# Surrogate-model predictions for possibly hypothetical materials

With ML-r²SCAN, we obtain for Ir3Zn2Al (P-3m1) a current spin polarization of 7 %.

With ML-r2SCAN+U, we obtain for NiMnInO$_{6}$ (P$\bar{3}$1c) a current spin polarization of 100 %.

Calculations on ordered Mg$_{0.5}$Zn$_{0.5}$Ir$_{2}$Ga (P4/mmm) with ML-r²SCAN yield a current spin polarization of 10 %.

With ML-r²SCAN, we obtain for Fe$_{3}$Zn$_{3}$B$_{2}$ (P2$_{1}$) a current spin polarization of 47 %.

With ML-r²SCAN, we obtain for Hf$_{3}$CrMn$_{8}$ (P1) a current spin polarization of 9 %.

Calculations on Mn$_{4}$Si$_{5}$Ir$_{7}$ (I$\bar{4}$m2) with ML-r²SCAN yield a current spin polarization of 13 %.

Calculations on In$_{6}$SbRu$_{3}$Rh$_{31}$ (P$\bar{4}$m2) with ML-r²SCAN yield a current spin polarization of 3 %.

With ML-r²SCAN, we obtain for ScOs$_{2}$Rh$_{2}$ (P4/mbm) a current spin polarization of 2 %.

With ML-r²SCAN, we obtain for Rh$_{3}$CuIn$_{4}$ (I4/mmm) a current spin polarization of 16 %.

Calculations on Ni₁₂IrRuRh₂ (C2) with ML-r²SCAN yield a current spin polarization of 36 %.

With ML-r²SCAN, we obtain for Ni3AuH (Pm-3m) a current spin polarization of 26 %.

Calculations on CaFe4Sb2 (P42/mnm) with ML-r²SCAN yield a current spin polarization of 46 %.

With ML-r²SCAN, we obtain for MnNiGa (P6$_{3}$/mmc) a current spin polarization of 55 %.

With ML-r²SCAN, we obtain for EuRh$_{2}$ (Fd$\bar{3}$m) a current spin polarization of -16 %.

With ML-r²SCAN, we obtain for Ni$_{4}$Al$_{5}$O (P$\bar{4}$m2) a current spin polarization of 11 %.

Calculations on YNi$_{4}$Pt$_{8}$ (I4/mmm) with ML-r²SCAN yield a current spin polarization of 27 %.

Calculations on NiPtIn (C2/m) with ML-r²SCAN yield a current spin polarization of 34 %.

With ML-r²SCAN, we obtain for FeNi$_{6}$Ga (P4/mmm) a current spin polarization of 62 %.

With ML-r²SCAN, we obtain for Sr3MnN3 (P63/m) a current spin polarization of 99 %.

Calculations on Co$_{4}$NiPt$_{3}$ (Immm) with ML-r²SCAN yield a current spin polarization of 50 %.

Calculations on CuMg6CoO8 (P4/mmm) with ML-r2SCAN+U yield a current spin polarization of 87 %.

Calculations on MnNi$_{4}$Ge$_{2}$Au (Cm) with ML-r²SCAN yield a current spin polarization of 44 %.

With ML-r2SCAN+rVV10, we obtain for Ca6IrAs (P-31m) a current spin polarization of -7 %.

Calculations on Zr7Al12Cu5 (P1) with ML-r²SCAN yield a current spin polarization of 0 %.